ML estimates for known or invented materials (not calculations):

Formula; Symmetry; System; Method; Heat capacity weighted anharmonic linewidth percent of frequency
Mg2SeS; No. 156; T = 300 K; ML-r2SCAN+rVV10; 0.7
Sr3GaAs3; No. 64; T = 300 K; ML-r2SCAN+rVV10; 1.8